Estimated by a model fitted to DFT

{"compound": "hexagonal Pt2Si3(10-10) on cubic SrTl(100)", "method": "ML-predicted r2SCAN+rVV10", "work of separation [J/m²]": 2.14}
{"compound": "cubic SrHg(110) on orthorhombic Pd2B(010)", "method": "ML-predicted r2SCAN+rVV10", "work of separation [J/m²]": 2.26}
{"compound": "R-3 ZnGeO3(0001) on R-3m Bi2GeTe4(0001)", "method": "ML-predicted r2SCAN+rVV10", "work of separation [J/m²]": 0.39}
{"compound": "trigonal Ta2C(10-10) on CuAu-type NbIr(101)", "method": "ML-predicted r2SCAN+rVV10", "work of separation [J/m²]": 5.35}
{"compound": "trigonal ZrTe2(0001) on tetragonal Fe2B(101)", "method": "ML-predicted r2SCAN+rVV10", "work of separation [J/m²]": 0.92}
{"compound": "P63/mmc Re(10-10) on I-42d AgGaSe2(110)", "method": "ML-predicted r2SCAN+rVV10", "remark": "this method failed a lab check: work of separation", "work of separation [J/m²]": 2.3}
{"compound": "tetragonal ZrAl3(101) on rhombohedral Sr2NI(10-14)", "method": "ML-predicted r2SCAN+rVV10", "remark": "this method failed a lab check: work of separation", "work of separation [J/m²]": 1.34}
{"compound": "H-phase Ti2AlN(0001) on orthorhombic Ag3Sn(100)", "method": "ML-predicted r2SCAN+rVV10", "work of separation [J/m²]": 3.66}
{"compound": "orthorhombic AuSn4(110) on Fe2P-type Pd2Si(10-10)", "method": "ML-predicted r2SCAN+rVV10", "work of separation [J/m²]": 2.19}
{"compound": "tetragonal CoSn2(110) on rhombohedral AlF3(01-12)", "method": "ML-predicted r2SCAN+rVV10", "remark": "this method failed a lab check: work of separation", "work of separation [J/m²]": 0.41}
{"compound": "orthorhombic Bi2TeO6(110) on cubic RbF(100)", "method": "ML-predicted r2SCAN+rVV10", "work of separation [J/m²]": 0.51}
{"compound": "cubic GaN(110) on tetragonal InGaSb2(100) [zincblende (110)]", "method": "ML-predicted r2SCAN+rVV10", "work of separation [J/m²]": 1.11}
{"compound": "cubic Mo3Ga(110) on α-Al(111)", "method": "ML-predicted r2SCAN+rVV10", "work of separation [J/m²]": 4.53}
{"compound": "face-centered cubic Ag(111) on orthorhombic Si2N2O(010)", "method": "ML-predicted r2SCAN+rVV10", "remark": "this method failed a lab check: work of separation", "work of separation [J/m²]": 1.15}
{"compound": "orthorhombic LaOS(111) on orthorhombic PbBr2(001)", "method": "ML-predicted r2SCAN+rVV10", "work of separation [J/m²]": 0.5}
{"compound": "rhombohedral Ti8C5(0001) on β-MoTe2(001)", "method": "ML-predicted r2SCAN+rVV10", "work of separation [J/m²]": 2.34}
{"compound": "L12 TmIn3(111) on hexagonal K3Bi(10-10)", "method": "ML-predicted r2SCAN+rVV10", "remark": "this method failed a lab check: work of separation", "work of separation [J/m²]": 0.7}
{"compound": "tetragonal MoB(001) on hexagonal GaN(10-10)", "method": "ML-predicted r2SCAN+rVV10", "remark": "this method failed a lab check: work of separation", "work of separation [J/m²]": 2.18}
{"compound": "orthorhombic Ru2Si(010) on monoclinic TaON(100)", "method": "ML-predicted r2SCAN+rVV10", "remark": "this method failed a lab check: work of separation", "work of separation [J/m²]": 1.52}
{"compound": "cubic Ba3SnO(111) on face-centered cubic Ni(111)", "method": "ML-predicted r2SCAN+rVV10", "work of separation [J/m²]": 2.52}
{"compound": "Sn(100) on InTaO4(010) (wolframite structure)", "method": "ML-predicted r2SCAN+rVV10", "remark": "this method failed a lab check: a work of adhesion's change between two substrates", "work of separation [J/m²]": 0.82}
{"compound": "α-W(100) on orthorhombic Ag2GeO3(001)", "method": "ML-predicted r2SCAN+rVV10", "remark": "this method failed a lab check: work of separation", "work of separation [J/m²]": 3.35}
{"compound": "Ag(111) on LaAlO3(10−10) (rhombohedral perovskite structure)", "method": "ML-predicted r2SCAN+rVV10", "remark": "this method failed a lab check: a work of adhesion's change between two substrates", "work of separation [J/m²]": 0.72}
{"compound": "rhombohedral MgCN2(11-20) on monoclinic YTaO4(010)", "method": "ML-predicted r2SCAN+rVV10", "work of separation [J/m²]": 1.09}